According to ML-r2SCAN meta-GGA, La5PdIn4 (P4/mmm) has an ω_p of 3.1 eV.